Estimates, from a fitted model

# ML-estimated Debye temperature θ_D [K]; ML-estimated Young's modulus [gigapascals]; ML-estimated highest zone-centre phonon frequency [cm⁻¹]; ML-estimated ΔH_f [eV/at.]; ML-estimated thermal conductivity λ [W/mK]
Sc7Al13, 543 150 348 -0.54 43.6
CaPtBi, 190 80 183 -0.83 13.6
YRh3B0.7C0.3, 360 208 601 -0.71 19.2
SnPPt5, 209 134 334 -0.44 15.9
Cs2PtSb1.96Sn0.04 (Cmcm, no. 63), 121 23.1 225 -0.58 0.59
SrYAu2 (I4/mmm, no. 139), 174 61 134 -0.74 23.4
HoAlSi, 404 152 384 -0.64 24.8
KZnBi, 171 36.7 171 -0.36 2.11